Calculated results with some random noise added

Q: What does approximate HSE06 give for a defect pair of a Ti-for-Hf substitution and a Sc-for-Hf substitution in o-hafnium(IV) oxide (Pca2₁) (remark: the host may rearrange around Sc_Hf–Ti_Hf(+1); the host may rearrange around Sc_Hf(+1))?
A: The pair binding energy for Sc_Hf⁺ + Ti_Hf⁰ → (Sc_Hf–Ti_Hf)⁺ (positive if bound) is 0.31 eV.